Task: estimate the ML-r2SCAN+rVV10 with HSE06 band edges result for CuAu(101)/LaInO3(100).
Answer: Schottky barrier height for electrons 1.82 eV

Task: estimate the ML-r2SCAN+rVV10 with HSE06 band edges result for Cu(111)/brookite-type TiO2(110).
Answer: Schottky barrier height for electrons 0.41 eV

Q: What does ML-r2SCAN+rVV10 with HSE06 band edges give for Ti(0001)/SrSnO3(001)?
A: The Schottky barrier height for electrons is -0.19 eV.

Q: What does ML-r2SCAN+rVV10 with HSE06 band edges give for Ba(110) on NaCl(110) (rock salt structure)?
A: The Schottky barrier height for electrons is 0.83 eV.

Q: What does ML-r2SCAN+rVV10 with HSE06 band edges give for Ag(111) on YTaO4(010) (M′-fergusonite structure)?
A: The Schottky barrier height for electrons is 1.19 eV.

Task: estimate the ML-r2SCAN+rVV10 with HSE06 band edges result for Ce(111)/β-gallia-type Ga2O3(100).
Answer: Schottky barrier height for electrons 0.01 eV

Q: What does ML-r2SCAN+rVV10 with HSE06 band edges give for Cu(111)/SrF2(110)?
A: The Schottky barrier height for electrons is 4.25 eV.

Q: What does ML-r2SCAN+rVV10 with HSE06 band edges give for Cr(110)/NaCl(001)?
A: The Schottky barrier height for electrons is 1.93 eV.

Task: estimate the ML-r2SCAN+rVV10 with HSE06 band edges result for NiAl(110)/zinc blende-type BN(110).
Answer: Schottky barrier height for electrons 2.86 eV

Task: estimate the ML-r2SCAN+rVV10 with HSE06 band edges result for Sb(0001)/Ta2O5(110).
Answer: Schottky barrier height for electrons 2.42 eV

Q: What does ML-r2SCAN+rVV10 with HSE06 band edges give for Fe(110)/tetragonal zirconia-type HfO2(101)?
A: The Schottky barrier height for electrons is 2.25 eV.

Task: estimate the ML-r2SCAN+rVV10 with HSE06 band edges result for Au(111) on Mg-ended KMgF3(001) (cubic perovskite structure).
Answer: Schottky barrier height for electrons 5.48 eV